{"formula": "SrBaPdZn", "sg": "Amm2", "xc": "ML-r²SCAN", "predicted band gap [eV]": 0.00}
{"formula": "Fm-3m BaS(100) on Pnma Sb2S3(100)", "xc": "ML-r2SCAN+rVV10 with HSE06 band edges", "valence offset (film less substrate) [eV]": 0.12}
{"formula": "amorphous As12Se75S13", "xc": "ML-r2SCAN+rVV10", "remark": "a learned potential made the glass", "formation energy [eV/atom]": 0.07}
{"formula": "Fr2CdTe2", "sg": "#29", "xc": "ML-r2SCAN+rVV10", "bulk modulus [GPa]": 15.5}
{"formula": "Pd2ScF8", "sg": "C2/m", "xc": "ML-HSE", "predicted band gap [eV]": 0.17}
{"formula": "Ta2C/Si(100) stack", "xc": "ML-r2SCAN with HSE06 band edges", "remark": "this method failed a lab check", "electron barrier [eV]": 0.32}
{"formula": "interface of SrxPb1−xHfO3 (x = 0.5) with SrZrxGe1−xO3 (x = 0.75), pseudomorphic on SrSnO3(001)", "xc": "an ML model of a dielectric-dependent hybrid + spin-orbit coupling", "remark": "this method failed a lab check", "electron barrier from the first layer into the second [eV]": 0.68}
{"formula": "Fm-3m MgO(100) on R3m Ga3PO7(11-20)", "xc": "ML-r2SCAN+rVV10", "remark": "this method failed a lab check", "work of separation [J/m²]": 1.53}
{"formula": "Ca2YN2", "sg": "R-3m", "xc": "ML-r2SCAN+rVV10", "bulk modulus [GPa]": 58}
{"formula": "Y3Pd4Pt4", "sg": "#71", "case": "(011)-oriented surface", "xc": "ML-r²SCAN", "surface energy [J/m²]": 1.50}
{"formula": "BaPdCuIn", "sg": "#160", "case": "(01-18)-oriented surface", "xc": "ML-r²SCAN", "surface energy [J/m²]": 0.74}
{"formula": "ZrRh2Nb", "sg": "#225", "xc": "ML-r²SCAN", "plasma frequency [eV]": 5.38}
{"formula": "Sr2LaCu3O7", "sg": "Pmmm", "case": "(101) surface", "xc": "ML-r²SCAN", "work function [eV]": 4.25}
{"formula": "Y3O3Te", "sg": "#148", "xc": "ML-r²SCAN", "hole mass [m_e]": 2.64}
{"formula": "Sc2Pt/N-terminated diamond(110) stack", "xc": "ML-r2SCAN with HSE06 band edges", "remark": "this method failed a lab check", "electron barrier [eV]": 2.75}
{"formula": "Ca4B6O12Te", "sg": "I-43m", "xc": "ML-HSE", "predicted band gap [eV]": 5.80}
{"formula": "amorphous Zr40Mg34La18Ti8 oxide", "xc": "ML-r2SCAN+rVV10", "remark": "a learned potential made the glass", "formation energy [eV/atom]": -3.45}
{"formula": "Mg8BeHg2Te10S2", "sg": "#9", "case": "(010)-oriented surface", "xc": "ML-r2SCAN+rVV10", "ionization potential [eV]": 5.72}
{"formula": "Ti3C", "sg": "#70", "xc": "ML-r²SCAN", "mean linear thermal expansion at 300 K [ppm/K]": 5.8}
{"formula": "CuMg14BS16", "sg": "I-42m", "case": "Br on S's site, in the growth that favours it most", "xc": "ML-r2SCAN with HSE06 band edges", "remark": "further charges may be stable", "formation energy with Fermi level in mid gap [eV]": 0.93}
{"formula": "Ti3Pt5 on AlGaN2(10-10)", "xc": "ML-r2SCAN with HSE06 band edges", "remark": "this method failed a lab check", "electron barrier [eV]": 1.62}
{"formula": "trigonal SiO2(10-10)/rhombohedral RbNdS2(10-14) stack", "xc": "ML-r2SCAN+rVV10 with HSE06 band edges", "remark": "4f levels left out", "valence offset (film less substrate) [eV]": -2.82}
{"formula": "Ag", "sg": "Fm-3m", "case": "dilute Si solute", "xc": "ML-r²SCAN", "heat of solution from its element [eV]": 0.88}
{"formula": "BeGeAsP", "sg": "C2", "case": "As vacancy", "xc": "ML-DD-RSH-CAM", "remark": "further charges may be stable", "transition level above valence band (+1/0) [eV]": 0.44}